ML estimates for real and hypothetical materials (not calculations).

| compound | theory | n-SBH [eV] |
|---|---|---|
| Re (0001)–SiC (10−10) (4H type) interface | ML-r²SCAN+rVV10 with HSE06 band edges | 1.63 |